Source of all values: a machine-learned model estimating the named method's output, not calculations or measurements. Some random noise has been added.

The entry for one iron atom in an interstitial position at the junction of antimony (arsenic type) and silicon(001) (remark: an idealized interface) records the ML-predicted r2SCAN energy of segregation (dopant at the optimal interface site minus dopant in the semiconductor) as -0.32 eV.
Density functional theory with ML-predicted r2SCAN puts the segregation energy per atom (most stable interface position minus a position inside the semiconductor) for an interstitial ruthenium atom located at the SiGe(001)/vanadium boundary (remark: an idealized interface) at -2.7 eV.
The ML-predicted r2SCAN result for the solute segregation energy (energy with the dopant at its preferred interface site less that with it in the semiconductor) of the V3Pd/silicon(110) heterointerface hosting the boron interstitial (remark: an idealized interface) is -3.07 eV.
Evaluating the bulk-to-interface transfer energy (dopant energy at the best interface site minus that in the semiconductor) for nitrogen occupying one Si site at the buried interface of Sc0.6La0.4O1.5-covered silicon(001) (remark: an idealized interface; a learned potential made the glass) with ML-predicted r2SCAN gives -1.5 eV.
Within ML-predicted r2SCAN, the interfacial dopant segregation energy for one nitrogen atom in an interstitial position at the junction of NiGa (CsCl type) and silicon(111) (remark: an idealized interface) comes to -1.2 eV.
